To the reader: each result here is what a machine-learned model estimates the named functional would give, not a calculation or measurement. Some random noise has been added.

The table lists the ML-predicted DFT-HSE06 binding energy (neutral pair from neutral constituents, positive means attraction) for Be on Si's site next to Be on Si's site in diamond cubic Si (Fd-3m) as about 1.07 eV.
Question: For the vacancy-dopant cluster InMgV in α-Ge, what is the cluster binding energy (isolated neutral vacancy and dopants minus the neutral cluster) in ML-predicted DFT-HSE06? Answer: 3.07 eV.
The ML-predicted DFT-HSE06 value of the association energy (energy cost of separating the pair) for neutral defects for the complex formed by O in an interstitial position and Cu at the Ge position (O_i–Cu_Ge) in zinc-blende Si0.5Ge0.5 (chemically ordered alloy) is 0.9 eV.
Checked the ML-predicted DFT-HSE06 binding energy (positive if they attract) (between neutral defects) for the (Nb<sub>i</sub> + Mg<sub>Si</sub>) complex in zincblende Si<sub>0.5</sub>Ge<sub>0.5</sub> (an ordered alloy) and got 1.9 eV.
Property: neutral-interstitial binding energy; system: a single Co interstitial trapped by the Te4V cluster in diamond cubic Si (Fd-3m); ML-predicted DFT-HSE06 value: 1.1 eV.
For Cu on Ge's site next to Nb on Ge's site in diamond-cubic Ge (Fd-3m), we find the ML-predicted DFT-HSE06 association energy (neutral pair from neutral constituents, positive if bound) to be 1.4 eV.
Question: For a complex of one vacancy and three C on adjoining lattice sites in diamond-cubic Ge (Fd-3m) with the Cu interstitial attached, what is the incremental binding energy (separate cluster and interstitial minus the combined complex, all neutral) in ML-predicted DFT-HSE06? Answer: 3.5 eV.
In the ML-predicted DFT-HSE06 description of the complex formed when an interstitial W atom joins a complex of one vacancy and two As on adjoining lattice sites in diamond cubic silicon, the interstitial binding energy (relative to the existing neutral cluster and a distant neutral interstitial, positive if bound) is 2.6 eV.
Within ML-predicted DFT-HSE06, the binding energy (neutral pair from neutral constituents, positive means attraction) for a vacancy–Au defect pair (V(Ge)–Au(Si)) in zinc-blende SiGe (F-43m, cubic, an ordered alloy) comes to 1.6 eV.
Our ML-predicted DFT-HSE06 estimate of the association energy (positive = bound) for neutral pair from neutral constituents for Si on Ge's site next to Ti on Ge's site in diamond-cubic Ge (Fd-3m) is -0.2 eV.
[ML-predicted DFT-HSE06] The binding energy Eb (neutral pair from neutral constituents, positive means attraction) for the Be(Si)-Mnᵢ associate in diamond cubic Si (Fd-3m, #227) is 2.8 eV.
The ML-predicted DFT-HSE06 trap binding energy (last interstitial only, all species neutral, positive if trapped) for an interstitial C atom attached to a vacancy with four S on neighbouring lattice sites in diamond cubic Si (Fd-3m) is 0.6 eV.
The ML-predicted DFT-HSE06 prediction for the total vacancy-dopant binding energy of a complex of one vacancy and two Mg and two Ga on adjoining lattice sites in Ge (remark: all defects neutral) is 3.75 eV.
Density functional theory with ML-predicted DFT-HSE06 puts the binding energy Eb (neutral pair from neutral constituents, positive means attraction) for the Mg-Ni pair (Mg_Si–Ni_i) in Si at 1.67 eV.
Within ML-predicted DFT-HSE06, the association energy for neutral pair from neutral constituents (energy cost of separating the pair) for a B_i-As_Si pair in zinc-blende Si0.5Ge0.5 (an ordered alloy) comes to 1.3 eV.
